TlNi2Br5 (space group P2_1/c, no. 14) by ML-r²SCAN+rVV10 -> elastic modulus (E) 31 GPa
Mn5Zn (space group P4/mmm) by ML-r2SCAN -> universal elastic anisotropy (AU) 2.2
CuSiN5H2 (space group P2_1/c, no. 14) by ML-DD-r²SCANH -> bandgap difference (lowest direct − fundamental, DD-r2SCANH) 0.04 eV
Rb2CuTaSe4 (space group Fddd, no. 70) by ML-r²SCAN+rVV10 and r²SCAN -> electron–LO-phonon coupling constant αe 4